Machine-learning estimates, not calculations

We ran ML-r²SCAN+rVV10 on Pm-3m VIr3(110) on Fm-3m Na2Se(110) (remark: this method failed a lab check: work of separation) and found that its ideal work of separation (W_sep) is 1.5 J/m². When Mo₂B(211) [I4/mcm] grown on PbS(100) [Fm3̄m] is calculated with ML-r²SCAN+rVV10 (remark: this method failed a lab check: work of separation), the ideal work of separation (W_sep) is 2.3 J/m². We ran ML-r²SCAN+rVV10 on HfSiS(001) [P4/nmm] grown on TlCl(100) [Pm3̄m] (remark: this method failed a lab check: work of separation) and found that its ideal work of separation (W_sep) is 0.2 J/m². When MoB₂(101̄1) [R3̄m] grown on AgLaOS(001) [P4/nmm] is calculated with ML-r²SCAN+rVV10 (remark: this method failed a lab check: work of separation), the ideal work of separation (W_sep) is 2.2 J/m². We ran ML-r²SCAN+rVV10 on Sc₃InN(111) [Pm3̄m] grown on Mg(101̄1) [P6₃/mmc] and found that its ideal work of separation (W_sep) is 2 J/m². When WTe₂(001) [Pmn2₁] grown on Nb₄N₅(100) [I4/m] is calculated with ML-r²SCAN+rVV10, the ideal work of separation (W_sep) is 0.8 J/m². We ran ML-r²SCAN+rVV10 on TiB(001) [Pnma] grown on Te(101̄0) [P3₁21] (remark: this method failed a lab check: work of separation) and found that its ideal work of separation (W_sep) is 2.4 J/m². When Pnma Pt3Ge2(101) on Pnnm Bi2O2S(021) is calculated with ML-r²SCAN+rVV10 (remark: this method failed a lab check: work of separation), the ideal work of separation (W_sep) is 0.9 J/m². When NiS(112̄0) [R3m] grown on Y₃Ge₅(001) [Fdd2] is calculated with ML-r²SCAN+rVV10, the ideal work of separation (W_sep) is 1.7 J/m². We ran ML-r²SCAN+rVV10 on PtCoO₂(0001) [R3̄m] grown on Ta₂Ni(101) [I4/mcm] and found that its ideal work of separation (W_sep) is 6.8 J/m². When NdCd(110) [Pm3̄m] grown on ScSb(100) [Fm3̄m] is calculated with ML-r²SCAN+rVV10, the ideal work of separation (W_sep) is 1.4 J/m². When Zr(0001) [P6₃/mmc] grown on BaMg₂Bi₂(0001) [P3̄m1] is calculated with ML-r²SCAN+rVV10 (remark: this method failed a lab check: work of separation), the ideal work of separation (W_sep) is 1.7 J/m². We ran ML-r²SCAN+rVV10 on ZrC(100) [Fm3̄m] grown on BiOF(001) [P4/nmm] (remark: this method failed a lab check: work of separation) and found that its ideal work of separation (W_sep) is 0.9 J/m². When P63/mcm Hf5Si3(10-10) on P4/mcc NbTe4(110) is calculated with ML-r²SCAN+rVV10, the ideal work of separation (W_sep) is 2.3 J/m². We ran ML-r²SCAN+rVV10 on W₂B(001) [I4/mcm] grown on PrN(100) [Fm3̄m] (remark: this method failed a lab check: work of separation) and found that its ideal work of separation (W_sep) is 3.1 J/m². We ran ML-r²SCAN+rVV10 on the interface between W(110) and monoclinic tungsten trioxide-structured WO₃(010) (remark: this method failed a lab check: a work of adhesion's change between two substrates) and found that its separation work is 1.9 J/m². We ran ML-r²SCAN+rVV10 on PtGe₂(010) [Pnnm] grown on Y₂BiO₂(103) [I4/mmm] and found that its ideal work of separation (W_sep) is 1.2 J/m². When P63/mmc NiAs(10-10) on F-43m GaAs(110) is calculated with ML-r²SCAN+rVV10 (remark: this method failed a lab check: work of separation), the ideal work of separation (W_sep) is 0.8 J/m². We ran ML-r²SCAN+rVV10 on Sr₂ZnN₂(001) [I4/mmm] grown on SmSF(001) [P4/nmm] and found that its ideal work of separation (W_sep) is 1 J/m². We ran ML-r²SCAN+rVV10 on I4/mmm Ca4As2O(001) on R-3m BaSiF6(10-10) and found that its ideal work of separation (W_sep) is 0.3 J/m². We ran ML-r²SCAN+rVV10 on TiAl(101) on Si3N4(0001) (α-silicon nitride structure) (remark: this method failed its lab check) and found that its separation work is 2.9 J/m². When CoF₂(100) [P4₂/mnm] grown on KBr(110) [Fm3̄m] is calculated with ML-r²SCAN+rVV10, the ideal work of separation (W_sep) is 0.7 J/m². When I4/mmm NbPd3(112) on P-3m1 SnS2(0001) is calculated with ML-r²SCAN+rVV10 (remark: this method failed a lab check: work of separation), the ideal work of separation (W_sep) is 1.8 J/m². When AcH₂(111) [Fm3̄m] grown on GaN(111)A [F4̄3m] is calculated with ML-r²SCAN+rVV10 (remark: this method failed a lab check: work of separation), the ideal work of separation (W_sep) is 2.2 J/m². We ran ML-r²SCAN+rVV10 on FeAl₆(111) [Cmcm] grown on CrB(010) [Cmcm] and found that its ideal work of separation (W_sep) is 4.2 J/m². When Ga₂Te₅(100) [I4/m] grown on MnTe(0001) [P6₃/mmc] is calculated with ML-r²SCAN+rVV10, the ideal work of separation (W_sep) is 0.6 J/m². We ran ML-r²SCAN+rVV10 on PdCoO₂(011̄2) [R3̄m] grown on Ta₄AlC₃(0001) [P6₃/mmc] and found that its ideal work of separation (W_sep) is 3.9 J/m². When Ni₃S₂(101̄1) [R32] grown on RuS₂(100) [Pa3̄] is calculated with ML-r²SCAN+rVV10 (remark: this method failed a lab check: work of separation), the ideal work of separation (W_sep) is 1.8 J/m². We ran ML-r²SCAN+rVV10 on Ni₃Si(110) [Pm3̄m] grown on CdS(110) [F4̄3m] (remark: this method failed a lab check: work of separation) and found that its ideal work of separation (W_sep) is 2.1 J/m². When Pm-3m HfRu(110) on F-43m TiCoSb(110) is calculated with ML-r²SCAN+rVV10 (remark: this method failed a lab check: work of separation), the ideal work of separation (W_sep) is 3.6 J/m². When RbTmS₂(101̄4) [R3̄m] grown on Bi₂O₂Te(103) [I4/mmm] is calculated with ML-r²SCAN+rVV10, the ideal work of separation (W_sep) is 0.9 J/m². We ran ML-r²SCAN+rVV10 on Pm-3m PrB6(111) on Pm-3m CoGa(110) and found that its ideal work of separation (W_sep) is 2.1 J/m².